A fitted model's guesses for real and hypothetical materials (not simulated directly)

When the (10-10) facet of scandium cobalt boride Sc3Co7B2 (space group P6_3/mmc) is calculated with ML-r2SCAN, the work function is 3.86 eV.
When a PtSn2(111)/LuTaO4(010) Schottky contact is calculated with ML-r2SCAN+rVV10 with HSE06 band edges (remark: this method failed a lab check), the Schottky barrier to the conduction band is 0.96 eV.
When the silver titanium oxide Ag2Ti2O5 (space group Imm2) is calculated with ML-r2SCAN, the formation energy per atom is -2.21 eV/atom.
We ran ML-r2SCAN on the Ba-V-Ga-Pd compound Ba2V2GaPd9 (space group R-3) and found that its bulk modulus is 91 GPa.
We ran ML-HSE06 on I(O) in iron rhodium oxide FeRh3O6 (space group C2) (remark: further charges may be stable) and found that its acceptor ionization energy (0/-) is 2.11 eV.
We ran ML-r2SCAN on amorphous Si39Sc28Al26Ti7 oxynitride with 25% N (remark: a learned potential made the glass) and found that its energy of formation (E_form) is -2.69 eV/atom.
We ran ML-r2SCAN on non-crystalline (SiO2)0.8(TiO2)0.147(Al2O3)0.053 (remark: a learned potential made the glass) and found that its predicted bandgap energy with band tails included is 3.41 eV.
When F(i) in FNa3S (space group Pnma) is calculated with ML-HSE06 (remark: further charges may be stable), the acceptor ionization energy (0/-) is 1.00 eV.